BiTiNbO6 [P1]
functional: ML-r²SCAN+U
largest frequency gap in the phonon band structure: 11 cm⁻¹

O16Sr3Te2Zr3 [P-1]
functional: ML-r2SCAN
largest frequency gap in the phonon band structure: 33 cm⁻¹

Cs6Ra2Be4Ge3P16 [P1]
functional: ML-r2SCAN
largest frequency gap in the phonon band structure: 87 cm⁻¹

AlNaTe2 [I4/mcm]
functional: ML-r²SCAN+rVV10
largest frequency gap in the phonon band structure: 87 cm⁻¹

Al6Ge6In5N15 [P4mm]
functional: ML-r2SCAN
largest frequency gap in the phonon band structure: 59 cm⁻¹

Cr3Cs4I15U [R-3]
functional: ML-r²SCAN+U+rVV10
largest frequency gap in the phonon band structure: 42 cm⁻¹

Cu3Ge3P6Sn2 [I-43m]
functional: ML-r2SCAN
largest frequency gap in the phonon band structure: 32 cm⁻¹

PtZnZr [Pnma]
functional: ML-r2SCAN
largest frequency gap in the phonon band structure: 3 cm⁻¹